{"compound": "Zn₃Pd₂La", "space_group": "Pmm2, #25", "method": "ML-r2SCAN", "electron-phonon resistivity at 300 K [μΩ-cm]": 29.2}
{"compound": "Zr₆Ge₂B₃", "space_group": "Cc, #9", "method": "ML-PBEsol", "electron-phonon resistivity at 300 K [μΩ-cm]": 74}
{"compound": "Th6CoC4", "space_group": "Cmcm", "method": "ML-r2SCAN", "electron-phonon resistivity at 300 K [μΩ-cm]": 108}
{"compound": "RuZn₃Sc₂Zr₂Mg₂", "space_group": "Amm2, #38", "method": "ML-r2SCAN", "electron-phonon resistivity at 300 K [μΩ-cm]": 87}
{"compound": "TlCsCl", "space_group": "R3m, #160", "method": "ML-PBEsol", "electron-phonon resistivity at 300 K [μΩ-cm]": 61}
{"compound": "FeVSi₂", "space_group": "I4/mmm, #139", "method": "ML-r2SCAN", "electron-phonon resistivity at 300 K [μΩ-cm]": 32.8}
{"compound": "W₃Pt₂Pd₁₂NiIn", "space_group": "Cmcm, #63", "method": "ML-PBEsol", "electron-phonon resistivity at 300 K [μΩ-cm]": 34.1}
{"compound": "Li2Mn4Al2Si3Ge14", "space_group": "Pmmn", "method": "ML-r2SCAN", "electron-phonon resistivity at 300 K [μΩ-cm]": 80}
{"compound": "Ti₃MgHfCa₃F₂", "space_group": "P-62m, #189", "method": "ML-r2SCAN", "electron-phonon resistivity at 300 K [μΩ-cm]": 103}
{"compound": "Ni₆Y₃Ge₅", "space_group": "Immm, #71", "method": "ML-r2SCAN", "electron-phonon resistivity at 300 K [μΩ-cm]": 53}
{"compound": "U15Ti15N31", "space_group": "P3m1", "method": "ML-PBEsol", "electron-phonon resistivity at 300 K [μΩ-cm]": 85}
{"compound": "Ga₉Zn₂Y₂Gd₃", "space_group": "C2, #5", "method": "ML-PBEsol", "electron-phonon resistivity at 300 K [μΩ-cm]": 47}
{"compound": "NiCu₃S₄", "space_group": "I-42m, #121", "method": "ML-r2SCAN", "electron-phonon resistivity at 300 K [μΩ-cm]": 37.5}
{"compound": "Mn2P", "space_group": "P4/nmm", "method": "ML-PBEsol", "electron-phonon resistivity at 300 K [μΩ-cm]": 95}
{"compound": "Fe₂NdGe₃", "space_group": "Fm-3m, #225", "method": "ML-PBEsol", "electron-phonon resistivity at 300 K [μΩ-cm]": 112}
{"compound": "Pt₃P₄", "space_group": "R-3m, #166", "method": "ML-r2SCAN", "electron-phonon resistivity at 300 K [μΩ-cm]": 16.3}